Estimates, from a fitted model

Columns: ML-estimated C_11 [GPa]; ML-estimated Debye temperature θ_D [K]
Kr0.97K0.03 is 5.4 73.5
Nb3V3NiGeO18 is 169 459
Pt0.41Rh0.59 is 408 376
ErCoN5 is 150 360
KGdCu3As2O10 is 144 378
Sr2La2Zr4O13 is 281 507
TaAlV is 281 375
Ti3P5.65Te1.35 is 187 440
CaHg3 is 71 151
PtSi2 is 271 361
MnZnNi (space group Fm-3m) is 156 355
KSrF3 is 89 336
In3Os is 164 264
Ta0.7W0.3 is 329 285
BaTa2Br12 is 18.0 112
Rb2PdCl4 is 25.9 163
B3Rh4 (space group R-3) is 387 433
Nb0.25Ba0.75Bi is 58 140
Ir0.6Ta0.4 is 485 310
S3Al is 63 312
F2 (space group P6_3/mmc) is 6.7 156
PbMg0.17Nb0.83O3 is 153 320
PTm is 215 345
HgHCl (space group P4/nmm) is 22.1 119